Estimated by a model fitted to DFT

LiGa (111)/BeSe (100) interface by surrogate r2SCAN+rVV10 (remark: this method failed a lab check: work of separation) → work of separation 1.03 J/m²
TiAl (110)/Li2Se (110) interface by surrogate r2SCAN+rVV10 (remark: this method failed a lab check: work of separation) → work of separation 1.07 J/m²
P6/mmm LaZn5(0001) on Cmcm ScGe(010) by surrogate r2SCAN+rVV10 → work of separation 2.01 J/m²
CoSi (110)/RbPrSe2 (10-14) interface by surrogate r2SCAN+rVV10 (remark: this method failed a lab check: work of separation) → work of separation 0.9 J/m²
MgB2 (0001)/NdMg2 (111) interface by surrogate r2SCAN+rVV10 → work of separation 4.05 J/m²
R-3m PtCoO2(01-12) on Cmcm SrSn(010) by surrogate r2SCAN+rVV10 → work of separation 1.48 J/m²
I41/amd TiO2(112) on F-43m BN(110) by surrogate r2SCAN+rVV10 → work of separation 0.75 J/m²
Mg (0001)/KCl (110) (rock salt structure) interface by surrogate r2SCAN+rVV10 (remark: this method failed a lab check: a work of adhesion's change between two substrates) → work of separation 0.29 J/m²
PbS (110)/NaI (100) interface by surrogate r2SCAN+rVV10 → work of separation 0.27 J/m²
Na (100)/CaS (100) interface by surrogate r2SCAN+rVV10 (remark: this method failed a lab check: work of separation) → work of separation 0.44 J/m²
Sn (110)/LuPO4 (100) interface by surrogate r2SCAN+rVV10 (remark: this method failed a lab check: work of separation) → work of separation 0.44 J/m²
I41md TaP(001) on P4/mmm FeNi(001) by surrogate r2SCAN+rVV10 → work of separation 4.38 J/m²